Estimates for ideal, clean interfaces

With ML-predicted r2SCAN+rVV10, we obtain for the Fm-3m Au (111)/Fddd TiGe2 (111) interface a W_sep of 1.62 J/m^2.

Calculations on the Pm-3m LaPd3 (110)/Fd-3m HfMo2 (110) interface with ML-predicted r2SCAN+rVV10 yield a W_sep of 4.18 J/m^2.

Calculations on the Pnma Fe3C (110)/Pbcn FeAl3Si2 (110) interface with ML-predicted r2SCAN+rVV10 yield a W_sep of 3.05 J/m^2.

Calculations on the P6/mmm ScB2 (10-11)/Aea2 Si2CN4 (100) interface with ML-predicted r2SCAN+rVV10 (remark: this method failed a lab check: work of separation) yield a W_sep of 2.06 J/m^2.

With ML-predicted r2SCAN+rVV10, we obtain for the P63/mcm Nb5N6 (10-10)/Pm-3m HoMg (100) interface a W_sep of 4.28 J/m^2.

Calculations on the P4/nmm ZrS (001)/I41/amd TiO2 (112) interface with ML-predicted r2SCAN+rVV10 (remark: this method failed a lab check: work of separation) yield a W_sep of 0.66 J/m^2.

With ML-predicted r2SCAN+rVV10, we obtain for the Fm-3m HoTe (100)/I4/mmm In (101) interface a W_sep of 0.96 J/m^2.

Calculations on the Pm-3n Cr3Si (110)/P-6m2 MoP (10-10) interface with ML-predicted r2SCAN+rVV10 yield a W_sep of 4.34 J/m^2.

Calculations on P63/mmc Os(0001) on P63/mcm Y5Si3(0001) with ML-predicted r2SCAN+rVV10 yield a W_sep of 4.02 J/m^2.

With ML-predicted r2SCAN+rVV10, we obtain for the I4/mmm TaNi2 (112)/Pnma YF3 (010) interface (remark: this method failed a lab check: work of separation) a W_sep of 0.91 J/m^2.

With ML-predicted r2SCAN+rVV10, we obtain for P63/mmc Ta2AlC(0001) on Pnma NaMgF3(001) (remark: this method failed a lab check: work of separation) a W_sep of 1 J/m^2.

Calculations on the P6422 TaSi2 (0001)/Pnma IrSi (101) interface with ML-predicted r2SCAN+rVV10 yield a W_sep of 3.54 J/m^2.

With ML-predicted r2SCAN+rVV10, we obtain for the I41/amd Sn (100)/Fm-3m NaBr (110) interface (remark: this method failed a lab check: work of separation) a W_sep of 0.3 J/m^2.

With ML-predicted r2SCAN+rVV10, we obtain for Cmcm NiB(110) on P63mc MoN(10-11) a W_sep of 3.78 J/m^2.

With ML-predicted r2SCAN+rVV10, we obtain for the Fm-3m Cu (100)/P63/mmc Na3P (0001) interface (remark: this method failed a lab check: work of separation) a W_sep of 1.13 J/m^2.

Calculations on the Cmce BaB2Se6 (001)/Fm-3m BaO (100) interface with ML-predicted r2SCAN+rVV10 yield a W_sep of 0.34 J/m^2.